# A fitted model's guesses for known or invented materials

PdZnIn (Cmcm), Pd and Zn on each other's sites, charge: 0 by ML-r²SCAN => energy to exchange two nearby atoms 0.7 eV
La2Ni3Si2 (No. 14), Si_Ni–Ni_Si double antisite, charge: 0 by ML-r²SCAN => energy to exchange two nearby atoms 1.3 eV
MnCu2Au2 (C2/m), Mn and Au on each other's sites, charge: 0 by ML-r²SCAN => energy to exchange two nearby atoms 0.2 eV
FeMn2InS4 (Pmn21), Fe and Mn on each other's sites, charge: 0 by ML-r²SCAN => energy to exchange two nearby atoms 0.2 eV